Al3Ge10P3 (Pmm2), P and Ge on each other's sites, charge: 0 | ML-r2SCAN+rVV10 | energy cost of swapping two nearby atoms 0.09 eV
YSc2Pt9 (P4/mmm), (101) surface | ML-r2SCAN meta-GGA | E_surf 2.06 J/m²
Ta3VB8 (P6/mmm) | ML-r2SCAN meta-GGA | modulus of elasticity in shear 217 GPa
Sr18Cu2Ag3Sb6Pt14 (P-31m) | ML-r2SCAN+rVV10 | plasma energy 2.02 eV
SrMg16Cd3O20 (P1), interstitial magnesium (Mg_{i}), under the most favorable growth conditions for the defect | ML-r2SCAN with HSE06 band edges (remark: further charges may be stable) | formation energy (EF = Eg/2) 4.24 eV
W3MoSe4S4 (P3m1), T = 300 K | ML-r2SCAN+rVV10 | lattice thermal conductivity without isotope scattering 77 W/m·K
Y3Fe8Al (R3m), (01-15) surface | ML-BEEF-vdW, on RPBE's structures | BEEF-vdW hydrogen adsorption energy E_ads -0.74 eV
ZnAlGaO4 (Cmcm), (110) surface, from the bulk band edges | ML-HSE06 hybrid DFT | IP 7.45 eV
amorphous Hf0.6In0.4O1.1N0.47 on 4H-SiC | ML-r2SCAN with hybrid band edges (remark: a learned potential made the glass; this method failed a lab check) | electron injection barrier -1.02 eV
Cu2PtTe6 (C2/m) | ML-r2SCAN+rVV10 (remark: without LO-TO splitting) | highest phonon wavenumber at q = 0 (without LO–TO splitting) 187 cm^-1
film of Fm-3m niobium nitride (100) on Fm-3m potassium hexachloropalladate(IV) (100) | ML-r2SCAN+rVV10 (remark: this method failed a lab check) | separation work 0.85 J/m²
Zr2Si on diamond(110) | ML-r2SCAN meta-GGA | energy per unit interface area 3.61 J/m²
NbMnNiPt (Pmmm), (012) surface | ML-BEEF-vdW, on RPBE's structures | BEEF-vdW oxygen adsorption energy E_ads -1.61 eV
K3S4 (P63/m), S migration by the vacancy mechanism, path: the easiest | ML-r2SCAN on a learned potential's paths | migration energy ΔEm 0.72 eV
monolayer gallium telluride supported on zirconium silicon sulfide | ML-r2SCAN+rVV10 with HSE06 band edges (remark: this method failed a lab check) | ΦBn 1.21 eV
C10H7N3 (P-1) | ML-r2SCAN+rVV10 | average electron effective mass 5.1 m₀
Ta on BP(001) | ML-r2SCAN meta-GGA | energy per unit interface area 0.82 J/m²
BaAs2S4 (P-3m1), (10-12) surface | ML-r2SCAN+rVV10 | IP 4.90 eV
Hf(0001) on Na2O(110) (antifluorite structure) | ML-r2SCAN+rVV10 with HSE06 band edges | ΦBn -0.03 eV
Ag2Th2N2TeSe (P4mm), (102) surface | ML-r2SCAN meta-GGA | E_surf 0.76 J/m²
Ca4LaY3Se8 (R-3m) | ML-r2SCAN+rVV10 | formation enthalpy -2.21 eV per atom
R-3m cesium oxide (10-14)/R-3c gallium oxide (10-11) heterostructure | ML-r2SCAN+rVV10 with HSE06 band edges | valence band lineup (film measured from the substrate) 3.39 eV
Nb3V5O20 (C222) | ML-r2SCAN+rVV10 | formation enthalpy -2.66 eV per atom
MnSbF6 (Fm-3m), (100) surface, from the bulk band edges | ML-r2SCAN+U | IP 6.63 eV